{"compound": "amorphous Ge34Ga8Si4Te45Se9", "method": "an ML model of a learned potential", "ρ [g cm⁻³]": 5.09}
{"compound": "Ba3SnO(100) deposited on Mg3P2O8(011), fit 2", "method": "ML-r²SCAN+rVV10", "remark": "this method failed a lab check", "work of separation W_sep [J/m2]": 0.97}